# Surrogate-model predictions

cubic Hf$_3$Ti$_2$W$_{10}$O$_{40}$ (space group I-43m) by ML-r2SCAN+rVV10, averaged at 300 K => mean hole effective mass m$_h$* 11 mₑ
LaRh2B2C (space group I4/mmm) by ML-DFT-PBEsol => G 61 GPa
a-(SnO$_2$)$_{0.849}$(Ga$_2$O$_3$)$_{0.075}$(ZrO$_2$)$_{0.075}$ by ML-r2SCAN with HSE06's shift (remark: a learned potential made the glass; this method failed a lab check) => predicted optical gap E$_{opt}$ from Tauc extrapolation 2.5 eV
monoclinic Cs$_{24}$Fe$_6$CuSiO$_{24}$ (space group P2$_1$/c), Fe diffusing interstitially, ion charge: 1, path: the easiest by ML-r2SCAN on a learned potential's paths => migration barrier 1.3 eV
junction between In$_{0.625}$Al$_{0.0625}$Ga$_{0.3125}$As and In$_{0.5}$Al$_{0.5}$As$_{0.75}$P$_{0.25}$, pseudomorphic on InP(001) by ML-HSE06 with spin–orbit coupling (remark: this method failed a lab check) => ΔE$_c$ (In$_{0.5}$Al$_{0.5}$As$_{0.75}$P$_{0.25}$ relative to In$_{0.625}$Al$_{0.0625}$Ga$_{0.3125}$As) 0.6 eV
orthorhombic BaCa$_3$Al$_8$Se$_{16}$ (space group Cccm) by ML-r2SCAN+rVV10 => electron band mass 0.6 mₑ
monoclinic silicon diselenide (space group P2$_1$/c), neutral Vac$_{Se}$, Se-rich by ML-DFT-r2SCAN => defect formation energy 1.9 eV
junction between La$_x$Y$_{1-x}$ScO$_3$ (x = 0.5) and NaTaO$_3$, pseudomorphic on Ba$_{0.5}$Sr$_{0.5}$TiO$_3$(001) by an ML model of a dielectric-dependent hybrid with spin–orbit coupling (remark: this method failed a lab check) => ΔE$_c$ (NaTaO$_3$ relative to La$_{0.5}$Y$_{0.5}$ScO$_3$) -2.3 eV
triclinic K$_2$SrSbAu$_2$ (space group P1) by ML-DFT-r2SCAN => bulk modulus K 24 GPa
monoclinic SnO(SO$_4$) (space group C2/c) by ML-DFT-r2SCAN => electronic dielectric constant 2.9
monoclinic Sr$_3$Al$_2$P$_4$ (space group C2/c), Mg$_{Al}$ by ML-r2SCAN with HSE06 band edges (remark: further charges may be stable) => acceptor level (−/0) above E$_v$ 0.1 eV
monoclinic La$_2$Sc$_2$Ta$_2$GaC$_5$ (space group C2), (310) slab by ML-DFT-PBEsol => vacuum work function 3.1 eV
CdSe (0001) with a TiGa$_3$ overlayer by ML-DFT-r2SCAN => interfacial energy 0.7 J/m²
Be (0001) bonded to N-terminated TaN (10−12) (tungsten carbide structure) by ML-r2SCAN+rVV10 (remark: this method failed a lab check) => work of separation W$_{sep}$ 2.2 J/m²
orthorhombic Na$_4$MgTeO$_6$ (space group Fdd2), (010) slab by ML-r2SCAN+rVV10 => ionization energy 4.4 eV
HgGa2SnN4 (space group I-4), (102) surface by ML-r2SCAN+rVV10 => surface formation energy 1.8 J/m²